Surrogate-model predictions for real and hypothetical materials.

compound  symmetry  theory  interband contribution to ε2 at 2 eV
Ge3PdPt  P6222, #180  ML-DFT-r2SCAN  27.2
YMn2Al2Mo2  I4/mmm, #139  ML-DFT-r2SCAN  22.9
Mg5CuIn4  P4/mmm, #123  ML-DFT-r2SCAN  15.7
CaMnPtSi2  I-4m2  ML-DFT-r2SCAN  16.7
Sc2CuPtS5  F-43m  ML-DFT-r2SCAN  6.59
Ti8CuAs2Au  P4/mcc, #124  ML-DFT-r2SCAN  21.0
NiSn4  R-3m, #166  ML-DFT-r2SCAN  26.8
Th4Zr4H3N4  C2/m, #12  ML-DFT-r2SCAN  17.2